Estimates, from a fitted model

# ML-estimated lattice thermal conductivity [W/m·K]; ML-estimated incompressibility [GPa]; ML-estimated enthalpy of formation ΔH_f [eV/atom]; ML-estimated volume per atom [Å³]; ML-estimated rigidity modulus [GPa]
Ba$_{0.92}$Fe$_{3.9}$Sn$_{0.1}$Sb$_{12.04}$ (Im$\bar{3}$) 1.83 90 -0.20 23.1 54
Ba$_2$Ca$_2$Sb$_3$ 1.02 34.0 -1.2 36.0 19.9
Mg$_2$IrC 10.0 140 -0.33 13.75 78
ZnNa$_2$Ge$_2$Te$_4$S 0.58 25.4 -0.56 28.3 11.2
SrCa5Bi4 1.36 34.4 -1.0 34.6 19.7
Ag$_{0.7}$InZn$_{0.3}$Se$_2$ 0.87 47.5 -0.54 26.6 16.5
NdRh4In 4.46 157 -0.50 17.40 52
Bi$_2$RuTe 1.40 64 -0.17 26.2 24.0
K2LiSb (P63/mmc) 1.05 16.8 -0.56 34.3 9.5
Ba$_{0.874}$Sr$_{0.046}$Fe$_4$Sb$_{12.04}$ 1.91 89 -0.21 23.0 54
HfInAgS4 1.70 72 -1.1 22.3 22.4
AgSe 0.62 40.8 -0.10 22.7 11.2
PdNiSb$_6$ 2.07 85 -0.23 23.9 34.1
In0.84Cu1.16Se2.1 3.75 55 -0.48 23.8 20.2
SnCdCu$_2$O$_4$ (I$\bar{4}$2m) 3.97 119 -1.2 13.70 29.5
RhSnV 10.8 140 -0.40 17.85 54
NdZn3As3 2.52 65 -0.65 21.4 38.0
Ca0.245Sr0.735Fe4Sb12.08 1.57 87 -0.20 22.7 51
RuGe$_{0.24}$Sb$_2$Te$_{0.76}$ 1.52 86 -0.30 23.4 46.8
ReNbP 10.4 256 -0.70 14.40 125
Cu0.37Ag0.63InTe2 1.70 37.4 -0.31 31.5 16.2
YSe$_{0.98}$S$_{0.02}$ 12.3 83 -2.1 23.3 35.0
Hg$_4$Zn$_5$Rb$_3$As$_7$ 0.69 38.4 -0.30 24.7 20.0
NiSi$_{0.26}$Sn$_{0.74}$ 4.30 128 -0.33 15.47 55